# ML estimates for materials that may not exist (not first-principles results)

ordered Cs0.125K0.375Rb0.5NaSe in P4mm, #99 was studied in ML-r2SCAN with spin–orbit coupling, where its conduction-band spin splitting equals 0 meV.
CsCd2Ta3O10 in Pbcn was studied in ML-r2SCAN with spin–orbit coupling, where its conduction-band spin splitting equals 0 meV.
Within ML-r2SCAN with spin–orbit coupling, Cs6AlP3O9F6 in Pna21 is found to have a conduction-band spin splitting of 0 meV.
VNbBeBa3N6 in C2/m, #12 was studied in ML-r2SCAN with spin–orbit coupling, where its conduction-band spin splitting equals 0 meV.